## AlSb/In₀.₇₅Al₀.₂₅P heterojunction, strained to GaSb (001)
ML-HSE06 with spin–orbit coupling results
remark: this method failed a lab check
electron barrier from the first layer into the second: -0.70 eV

## AlSb/In₀.₃₇₅Al₀.₆₂₅As₀.₃₇₅Sb₀.₆₂₅ heterojunction, strained to ZnTe (001)
ML-HSE06 with spin–orbit coupling results
remark: this method failed a lab check
electron barrier from the first layer into the second: -0.22 eV

## Cd₀.₂₅Mg₀.₇₅S₀.₃₇₅Se₀.₃₁₂₅Te₀.₃₁₂₅/In₀.₂₅Al₀.₇₅As₀.₁₈₇₅Sb₀.₈₁₂₅ heterojunction, strained to InAs (001)
ML-HSE06 with spin–orbit coupling results
remark: this method failed a lab check
electron barrier from the first layer into the second: 0.48 eV

## Ge/Si0.71875Ge0.28125 on Si(110)
ML-HSE06 with spin–orbit coupling results
remark: this method failed a lab check
electron barrier from the first layer into the second: -0.08 eV

## ZnSe/In₀.₂₅Al₀.₇₅P heterojunction, strained to ZnSe (001)
ML-HSE06 with spin–orbit coupling results
remark: this method failed a lab check
electron barrier from the first layer into the second: -0.08 eV

## In₀.₃₇₅Ga₀.₆₂₅As₀.₀₆₂₅Sb₀.₉₃₇₅/In₀.₈₇₅Al₀.₁₂₅As₀.₉₃₇₅Sb₀.₀₆₂₅ heterojunction, strained to InP₀.₅₆₂₅Sb₀.₄₃₇₅ (001)
ML-HSE06 with spin–orbit coupling results
remark: this method failed a lab check
electron barrier from the first layer into the second: -0.53 eV

## GaAs₀.₄₃₇₅P₀.₅₆₂₅/Al₀.₃₁₂₅Ga₀.₆₈₇₅As heterojunction, strained to GaSb (001)
ML-HSE06 with spin–orbit coupling results
remark: this method failed a lab check
electron barrier from the first layer into the second: 0.12 eV

## In₀.₂₅Al₀.₇₅Sb/AlSb heterojunction, strained to GaSb (001)
ML-HSE06 with spin–orbit coupling results
remark: this method failed a lab check
electron barrier from the first layer into the second: 0.01 eV

## In₀.₂₅Ga₀.₇₅As₀.₃₁₂₅Sb₀.₆₈₇₅/InAs heterojunction, strained to GaSb (001)
ML-HSE06 with spin–orbit coupling results
remark: this method failed a lab check
electron barrier from the first layer into the second: -0.49 eV

## In₀.₄₃₇₅Ga₀.₅₆₂₅As₀.₃₁₂₅P₀.₆₈₇₅/Al₀.₆₂₅Ga₀.₃₇₅As₀.₄₃₇₅Sb₀.₅₆₂₅ heterojunction, strained to In₀.₁₂₅Ga₀.₈₇₅As (001)
ML-HSE06 with spin–orbit coupling results
remark: this method failed a lab check
electron barrier from the first layer into the second: 0.29 eV

## AlAs₀.₅₆₂₅Sb₀.₄₃₇₅/GaSb heterojunction, strained to InAs (110)
ML-HSE06 with spin–orbit coupling results
remark: this method failed a lab check
electron barrier from the first layer into the second: -0.08 eV

## GaSb/Al₀.₃₇₅Ga₀.₆₂₅As₀.₁₈₇₅Sb₀.₈₁₂₅ heterojunction, strained to GaAs (001)
ML-HSE06 with spin–orbit coupling results
remark: this method failed a lab check
electron barrier from the first layer into the second: 0.00 eV

## InAs₀.₈₇₅Sb₀.₁₂₅/In₀.₆₂₅Ga₀.₃₇₅As₀.₁₈₇₅Sb₀.₈₁₂₅ heterojunction, strained to In₀.₃₁₂₅Al₀.₆₈₇₅Sb (001)
ML-HSE06 with spin–orbit coupling results
remark: this method failed a lab check
electron barrier from the first layer into the second: 0.48 eV

## InAs0.3125P0.6875/InAs0.875Sb0.125 on InP(110)
ML-HSE06 with spin–orbit coupling results
remark: this method failed a lab check
electron barrier from the first layer into the second: -0.26 eV

## Ge0.96875Sn0.03125/In0.3125Al0.5Ga0.1875P on GaAs(001)
ML-HSE06 with spin–orbit coupling results
remark: this method failed a lab check
electron barrier from the first layer into the second: 0.06 eV

## Al₀.₆₈₇₅Ga₀.₃₁₂₅As₀.₃₇₅Sb₀.₆₂₅/In₀.₅₆₂₅Al₀.₄₃₇₅As₀.₅Sb₀.₅ heterojunction, strained to InP (001)
ML-HSE06 with spin–orbit coupling results
remark: this method failed a lab check
electron barrier from the first layer into the second: -0.33 eV

## In0.5Ga0.5As0.5625Sb0.4375/AlP0.3125Sb0.6875 on In0.25Al0.75Sb(001)
ML-HSE06 with spin–orbit coupling results
remark: this method failed a lab check
electron barrier from the first layer into the second: 0.66 eV

## In₀.₃₁₂₅Al₀.₄₃₇₅Ga₀.₂₅As₀.₆₂₅Sb₀.₃₇₅/In₀.₂₅Al₀.₇₅Sb heterojunction, strained to GaAs₀.₀₆₂₅Sb₀.₉₃₇₅ (001)
ML-HSE06 with spin–orbit coupling results
remark: this method failed a lab check
electron barrier from the first layer into the second: 0.59 eV

## Al0.875Ga0.125As0.625P0.375/Hg0.25Cd0.75S0.125Se0.875 on InAs(001)
ML-HSE06 with spin–orbit coupling results
remark: this method failed a lab check
electron barrier from the first layer into the second: -0.75 eV

## GaAs₀.₅₆₂₅Sb₀.₄₃₇₅/In₀.₅₆₂₅Al₀.₄₃₇₅As heterojunction, strained to GaAs (001)
ML-HSE06 with spin–orbit coupling results
remark: this method failed a lab check
electron barrier from the first layer into the second: -0.13 eV

## In₀.₃₁₂₅Al₀.₆₈₇₅N/In₀.₁₂₅Al₀.₈₇₅N heterojunction, strained to Al₀.₁₈₇₅Ga₀.₈₁₂₅N (101̄0)
ML-HSE06 with spin–orbit coupling results
remark: this method failed a lab check
electron barrier from the first layer into the second: 0.75 eV

## Al₀.₃₁₂₅Ga₀.₆₈₇₅As₀.₉₃₇₅P₀.₀₆₂₅/Hg₀.₃₁₂₅Cd₀.₆₈₇₅S heterojunction, strained to InP (001)
ML-HSE06 with spin–orbit coupling results
remark: this method failed a lab check
electron barrier from the first layer into the second: -0.82 eV

## Cd₀.₆₂₅Mg₀.₃₇₅Se/Al₀.₃₁₂₅Ga₀.₆₈₇₅As₀.₈₁₂₅Sb₀.₁₈₇₅ heterojunction, strained to InP (001)
ML-HSE06 with spin–orbit coupling results
remark: this method failed a lab check
electron barrier from the first layer into the second: 0.29 eV

## Si₀.₅₉₃₇₅Ge₀.₄₀₆₂₅/Si₀.₅₆₂₅Ge₀.₄₃₇₅ heterojunction, strained to Si (001)
ML-HSE06 with spin–orbit coupling results
remark: this method failed a lab check
electron barrier from the first layer into the second: 0.01 eV